Rough figures, taken from calculations and perturbed at random.

For a system consisting of He migration by the interstitial mechanism in ZnTe (F-43m, zinc-blende, charge 0), the approximate hybrid DFT (HSE06) migration barrier (in all three dimensions) is about 0.28 eV.
With exchange and correlation described by approximate DFT (r2SCAN), the conduction band offset (Si0.75Ge0.25 less Si) for the interface of Si0.75Ge0.25 grown on (110) silicon (remark: the alloy is an ordered stand-in) is about 0.00 eV.
Next is the F-Cl pair (F_O–Cl_O) in α-Al2O3 (R-3c, No. 167), where approximate DFT (r2SCAN) puts the metastable transition level above valence band (+1/0) at about 5.8 eV.
Within the approximate DFT (r2SCAN) approximation, the binding energy (positive if they attract) (La_Zr(-1) + P_Si(-1) → La_Zr–P_Si(-2)) for the P-La pair (P_Si–La_Zr) in zircon (ZrSiO4) takes the value about 0.3 eV.
In this work, the transition level above valence band (0/-1) for the vacancy-As pair (V_Si–As_Si) in alpha-quartz SiO2 (P3221, No. 154) (remark: As_Si–v_Si(-1) has rearranged away from the named sites; the host may rearrange around As_Si–v_Si(-1)) at the approximate DFT (r2SCAN) level is 2.1 eV.
In this work, the transition level above valence band (0/-2) for the As-Al pair (As_C–Al_C) in diamond (C) (remark: at or just beyond a band edge in HSE06) at the approximate DFT (r2SCAN) level is 4.73 eV.
